ML estimates:

RuAs₂Te₄ (101̄0) surface (space group R3̄m), from the bulk band edges by ML-r²SCAN+rVV10 => ionization energy 4.70 eV
Hf₂TiGe₆N₁₂ (100) surface (space group Fd3̄m), from the bulk band edges by ML-r²SCAN => ionization energy 5.72 eV